ML estimates for known or invented materials:

When CuH₂₅C₂₉N₉ [No. 107] is calculated with ML-r²SCAN+rVV10, the electron effective mass is 23 electron masses.
We ran ML-r2SCAN on K₁₄Pb₁₇O₂₄ [No. 1] and found that its electron effective mass is 0.9 electron masses.
We ran ML-r2SCAN on GaSb₂₄As₇S₄₈ [No. 8] and found that its electron effective mass is 0.8 electron masses.
When Ca₃Zn₃Ag₂S₇ [No. 194] is calculated with ML-HSE06 with spin-orbit coupling where it matters, over all directions, the electron effective mass is 0.3 electron masses.
When CI₃F [No. 62] is calculated with ML-r²SCAN+rVV10, the electron effective mass is 1.9 electron masses.
We ran ML-r²SCAN+rVV10 on Ba₄MnCl₁₀ [No. 166] and found that its electron effective mass is 4 electron masses.
When LiCe₂N₃ [No. 38] is calculated with ML-r2SCAN, the electron effective mass is 10 electron masses.
We ran ML-r2SCAN on BaY2Te4 [C2/m] and found that its electron effective mass is 0.5 electron masses.
When Ba₃Ge₂PtO₉ [No. 198] is calculated with ML-r2SCAN, the electron effective mass is 4 electron masses.
When La₂MnAsO₆ [No. 14] is calculated with ML-r²SCAN+U, the electron effective mass is 1.2 electron masses.
When zinc antimony nitride [No. 12] is calculated with ML-r²SCAN+rVV10, the electron effective mass is 0.17 electron masses.
We ran ML-r2SCAN on K₂Na₂Si₃O₈ [No. 61] and found that its electron effective mass is 0.5 electron masses.
When Rb2MnI4 [I4/mmm] is calculated with ML-r²SCAN+rVV10, the electron effective mass is 0.9 electron masses.
We ran ML-r²SCAN, without spin-orbit coupling, over all directions on LiCuAl₂S₄ [No. 4] and found that its electron effective mass is 0.3 electron masses.
When Bi₉H₁₃N₅O₆ [No. 2] is calculated with ML-r²SCAN+rVV10, the electron effective mass is 0.7 electron masses.
When NbB3O6 [Pm] is calculated with ML-r2SCAN, the electron effective mass is 3 electron masses.